Surrogate-model predictions for known or invented materials (not simulated directly):

DyMoO₄Br (100) (C2/m, monoclinic); ML-DFT-r2SCAN; tensile surface stress τ averaged over in-plane directions: 0.72 N/m
CsBeLaTe3 (Cm); ML-r²SCAN with spin–orbit coupling; k-linear spin-splitting coefficient of the valence band: 0.1397 eV Å
MnGeSe₃ (Pnma, orthorhombic); ML-r²SCAN+rVV10; atomisation energy per atom: 3.61 eV per atom
Sc₇N₈ (scandium nitride) (P-1, triclinic); ML-DFT-PBEsol; magnetic moment per atom: 0.000 μ_B/atom
Hg8(NH2)3(OH)2F11 (Pm); ML-DFT-HSE06; predicted min. direct gap: 2.86 eV
ZnAl₂Te₃S (P1, triclinic), absolute temperature 300 K; ML-DFT-r2SCAN; median v_g (heat carriers): 2.11 km s⁻¹
Sn4Ir3Ru9 (I4/mcm), (112) surface; ML-DFT-r2SCAN; tensile surface stress τ averaged over in-plane directions: 3.12 N/m
Cs₄Fe₂S₅ (cesium iron sulfide) (P1, triclinic), sulfur self-interstitial (Sᵢ), at the chemical potential limit most favorable to the defect; ML-r²SCAN with HSE06 band edges (remark: further charges may be stable); charge-state +2 formation energy (E_F at the VB maximum): 0.32 eV